{"compound": "junction between Ga0.4375Al0.5625As and GaP0.125As0.875, (001) orientation, at the in-plane lattice constant of GaP0.5Sb0.5", "method": "ML-HSE06+SOC", "remark": "this method failed a lab check", "hole barrier from the first layer into the second [eV]": -0.31}
{"compound": "Sm2MgAlAsS8", "space_group": "#119", "method": "ML-r²SCAN", "electronic permittivity by r2SCAN": 5.77}